Values estimated by a neural network for real and hypothetical materials.

compound & method & remark & change in threshold voltage [V] \\
\hline
a-SiO₂/(Li,Sr)O_x/a-HfO₂ (Li:Sr = 75:25 in the interlayer) & ML-r2SCAN & a learned potential made the glass; this method failed a lab check; the HfO2 is largely crystalline & -0.965 \\
a-SiO₂/(Yb,Ba)O_x/a-HfO₂ (Yb:Ba = 75:25 in the interlayer) & ML-r2SCAN & a learned potential made the glass; this method failed a lab check; the HfO2 is largely crystalline & -0.629 \\
a-SiO₂/(Dy,Tl)O_x/a-HfO₂ (Dy:Tl = 75:25 in the interlayer) & ML-r2SCAN & a learned potential made the glass; this method failed a lab check; the HfO2 is largely crystalline & -0.589 \\
a-SiO₂/(Mg,Pm)O_x/a-HfO₂ (Mg:Pm = 75:25 in the interlayer) & ML-r2SCAN & a learned potential made the glass; this method failed a lab check; the HfO2 is largely crystalline & -0.413 \\